A machine-learned model estimated all of the following values to approximate the stated functional; they are not calculations or measurements. Some random noise has been added.

The short answer is that the ML-estimated HSE06 hybrid DFT pairing energy (neutral pair from neutral constituents, positive if bound) for Cl on O's site next to interstitial Ni in anatase TiO2 (I41/amd) is -0.4 eV.
Modelling the zinc adatom as a nearest neighbour of beryllium at a site normally held by Te in 1L MoTe2 with ML-estimated HSE06 hybrid DFT, one finds that the neutral-pair binding energy is 1.51 eV.
[ML-estimated HSE06 hybrid DFT] The pair binding energy (energy cost of separating the pair) for neutral pair from neutral constituents for Ag on In's site next to As on In's site in bixbyite In2O3 (Ia-3) is 2.5 eV.
ML-estimated HSE06 hybrid DFT puts the binding energy of the complex (positive if bound) for neutral pair from neutral constituents for the Ru–vacancy complex (Ru_Zr–V_Zr) in ZrSiO4 (I4_1/amd) at about 2.47 eV.
The ML-estimated HSE06 hybrid DFT number for the association energy (positive = bound) for neutral pair from neutral constituents of a pair made of a Na interstitial and a native O interstitial (Na_i–O_i) in rutile GeO2 is 2.0 eV.
The ML-estimated HSE06 hybrid DFT number for the binding energy of the complex (neutral defects, > 0 is attractive) of interstitial Au paired with Y substituting for In (Au_i–Y_In) in bixbyite In2O3 (Ia-3, cubic) is about 0.4 eV.
Entry for H on C's site next to Sc on C's site in C (Fd-3m): ML-estimated HSE06 hybrid DFT E_b (positive if bound) for neutral pair from neutral constituents = 7.03 eV.
